These calculated values have been blurred a little, so none is exact.

Approximate r²SCAN+rVV10 with HSE06 band edges puts the barrier height Φ$_{Bp}$ for GaTe monolayer/TiN(110) (remark: this method failed a lab check: a barrier's change between two contacts, against spectra) at 1.69 eV.
With the approximate r²SCAN with HSE06 band edges functional, the barrier height Φ$_{Bp}$ for the ZrO$_{2}$/IrTa interface (remark: a learned potential made the glass; doubtful) works out to about 3.9 eV.
In this work, the barrier height Φ$_{Bp}$ for pyrite-type PtAs$_{2}$(110) with an orthorhombic IrSi(010) overlayer (remark: this method failed a lab check: a barrier's change between two metals on one substrate) at the approximate r²SCAN+rVV10 with HSE06 band edges level is 1.02 eV.
The short answer is that the approximate r²SCAN with HSE06 band edges barrier height Φ$_{Bp}$ for the TiZn$_{2}$/α-Ga$_{2}$O$_{3}$(0001) interface (remark: this method failed its lab check) is about 3.77 eV.
System: the SiO$_{2}$/SbW interface (remark: a learned potential made the glass; doubtful); functional: approximate r²SCAN with HSE06 band edges; barrier height Φ$_{Bp}$: about 5.2 eV.
